ML estimates for real and hypothetical materials (not first-principles results)

orthorhombic barium thulium bismuth selenide Ba2TmBiSe5 (Cmc2_1), (041) surface plane by ML-r2SCAN+rVV10 → occupied surface-state energy relative to the VBM 0.194 eV
orthorhombic Cu3O5Si (Pmn2_1), (010) surface plane by ML-r2SCAN → occupied surface-state energy relative to the VBM 0.224 eV
Ra4Cu2O7 (P21/c), (10-1) surface by ML-r2SCAN → occupied surface-state energy relative to the VBM 0.187 eV
monoclinic magnesium scandium molybdenum oxide Mg2ScMoO6 (C2/m), (100) surface plane by ML-r2SCAN → occupied surface-state energy relative to the VBM 0.424 eV
orthorhombic strontium molybdenum oxide Sr2MoO5 (Pnma), (101) surface plane by ML-r2SCAN → occupied surface-state energy relative to the VBM 0.314 eV
triclinic silver gallium chromium selenide AgGaCr4Se8 (P1), (011) surface plane by ML-r2SCAN → occupied surface-state energy relative to the VBM 0.206 eV
monoclinic Cd3F13Li4Sb5Zn3 (Pm), (110) surface plane by ML-r2SCAN → occupied surface-state energy relative to the VBM 0.214 eV
KBCl4 (Pnma), (110) surface by ML-r2SCAN → occupied surface-state energy relative to the VBM 0.369 eV
tetragonal barium sulfide BaS3 (P-42_1m), (100) surface plane by ML-r2SCAN+rVV10 → occupied surface-state energy relative to the VBM 0.326 eV
monoclinic barium scandium tantalum oxide Ba2ScTaO6 (P2_1/c), (10-1) surface plane by ML-r2SCAN → occupied surface-state energy relative to the VBM 0.306 eV
rhombohedral potassium thallium scandium fluoride KTl2Sc3F12 (R-3m), (01-18) surface plane by ML-r2SCAN → occupied surface-state energy relative to the VBM 0.315 eV
Ba3ScBi3 (Cmce), (041) surface by ML-r2SCAN+rVV10 → occupied surface-state energy relative to the VBM 0.150 eV
tetragonal magnesium hafnium phosphide MgHfP2 (I-42d), (101) surface plane by ML-r2SCAN → occupied surface-state energy relative to the VBM 0.357 eV
orthorhombic barium protactinium oxide Ba2Pa2O7 (Cmc2_1), (130) surface plane by ML-r2SCAN → occupied surface-state energy relative to the VBM 0.310 eV
monoclinic INaO6Pb2 (P2_1/c), (11-3) surface plane by ML-r2SCAN → occupied surface-state energy relative to the VBM 0.189 eV
Zn2CO4 (Pbca), (010) surface by ML-r2SCAN → occupied surface-state energy relative to the VBM 0.61 eV
triclinic O7SbY3 (P-1), (001) surface plane by ML-r2SCAN → occupied surface-state energy relative to the VBM 0.356 eV
HgSiO3 (P21/c), (001) surface by ML-r2SCAN → occupied surface-state energy relative to the VBM 0.273 eV
FrK2H3 (P-3m1), (10-10) surface by ML-r2SCAN → occupied surface-state energy relative to the VBM 0.188 eV
cubic manganese hafnium fluoride MnHfF6 (Fm-3m), (100) surface plane by ML-r2SCAN → occupied surface-state energy relative to the VBM 0.233 eV
cubic C6CoLiN6Rb2 (Fm-3m), (110) surface plane by ML-r2SCAN → occupied surface-state energy relative to the VBM 0.508 eV
Ca3Fe2O5 (Immm), (110) surface by ML-r2SCAN+U → occupied surface-state energy relative to the VBM 0.220 eV
SrF3 (Fm-3m), (100) surface by ML-r2SCAN → occupied surface-state energy relative to the VBM 0.195 eV
monoclinic AgF2NbO2 (P2_1/c), (112) surface plane by ML-r2SCAN → occupied surface-state energy relative to the VBM 0.224 eV
Ca5TeSe4 (I-4m2), (001) surface by ML-r2SCAN+rVV10 → occupied surface-state energy relative to the VBM 0.332 eV
tetragonal cesium magnesium fluoride Cs2MgF4 (I4/mmm), (110) surface plane by ML-r2SCAN → occupied surface-state energy relative to the VBM 0.425 eV
GaTaF6 (Fm-3m), (100) surface by ML-r2SCAN → occupied surface-state energy relative to the VBM 0.346 eV
Ca3YN3 (P21/c), (11-1) surface by ML-r2SCAN → occupied surface-state energy relative to the VBM 0.205 eV
Sr2Al2Sn3As8 (P-62m), (11-21) surface by ML-r2SCAN+rVV10 → occupied surface-state energy relative to the VBM 0.239 eV
CaGe2Se3 (Pm), (101) surface by ML-r2SCAN → occupied surface-state energy relative to the VBM 0.166 eV
rhombohedral thallium gold sulfide TlAu31S16 (R-3m), (10-14) surface plane by ML-r2SCAN+rVV10 → occupied surface-state energy relative to the VBM 0.220 eV
MgC12Hf2H10Br2 (P-1), (100) surface by ML-r2SCAN+rVV10 → occupied surface-state energy relative to the VBM 0.234 eV